Surrogate-model predictions

Crystal	Method	Remark	Ideal work of separation [J/m2]
Fm-3m LaTe(100) on P63/mmc Nd(0001)	ML-estimated r²SCAN+rVV10	-	1.14
hexagonal ZrB<sub>2</sub> (10-11)/orthorhombic Cu<sub>2</sub>SnTe<sub>3</sub> (010) interface	ML-estimated r²SCAN+rVV10	-	1.68
trigonal GaAsO<sub>4</sub> (01-12)/rock-salt HoN (100) interface	ML-estimated r²SCAN+rVV10	-	1.41
L12 NbIr<sub>3</sub> (110)/fcc Ag (111) interface	ML-estimated r²SCAN+rVV10	-	3.1
tetragonal CoSn<sub>2</sub> (101)/hexagonal AlN (10-10) interface	ML-estimated r²SCAN+rVV10	this method failed a lab check: work of separation	1.43
Fm-3m GeTe(110) on F-43m ThNiSn(110)	ML-estimated r²SCAN+rVV10	-	1.63
rock-salt PaAs (100)/tetragonal CuGaSe<sub>2</sub> (110) interface	ML-estimated r²SCAN+rVV10	this method failed a lab check: work of separation	1.26
tetragonal WSi<sub>2</sub> (001)/cubic NaCl (110) interface	ML-estimated r²SCAN+rVV10	this method failed a lab check: work of separation	0.51
cubic BaMoO<sub>3</sub> (111)/trigonal ZrS<sub>2</sub> (0001) interface	ML-estimated r²SCAN+rVV10	this method failed a lab check: work of separation	1.95
ε-GaSe (0001)/rhombohedral TlErS<sub>2</sub> (0001) interface	ML-estimated r²SCAN+rVV10	-	0.18
tetragonal Nb<sub>5</sub>Te<sub>4</sub> (100)/monoclinic Cu<sub>2</sub>SiS<sub>3</sub> (010) interface	ML-estimated r²SCAN+rVV10	this method failed a lab check: work of separation	0.59
Fm-3m CoSi2(110) on P63/mmc Ta3AlC2(0001)	ML-estimated r²SCAN+rVV10	-	4.72